The numbers that follow are not calculations or measurements: all are machine-learned estimates of what the specified method would give. Some random noise has been added.

For the association energy (energy released on pairing) for neutral defects of tungsten at an interstitial site adjacent to a substitutional selenium impurity at the oxygen site (W_i–Se_O) in θ-aluminum oxide, ML-estimated HSE06 yields 0.0 eV.
ML-estimated HSE06 | a substitutional iron impurity at the copper site next to interstitial manganese (Fe$_\text{Cu}$–Mn$_\text{i}$) in cuprite Cu$_2$O | binding energy (positive if they attract) (between neutral defects) | 2.66 eV
[ML-estimated HSE06] The complex binding energy (neutral pair from neutral constituents, isolated defects minus complex) for the Ti-Sn pair (Ti_i–Sn_Ga) in GaAs is -0.2 eV.
According to ML-estimated HSE06, the binding energy (positive if they attract) (between neutral defects) for a substitutional Au impurity at the In site adjacent to a substitutional Br impurity at the O site in IGZO (P2/m, ordered alloy phase) equals 1.8 eV.
ML-estimated HSE06 puts the binding energy Eb (energy released on pairing) for neutral pair from neutral constituents for the scandium-vacancy pair (Sc_i–V_O) in α-quartz GeO2 at 2.18 eV.
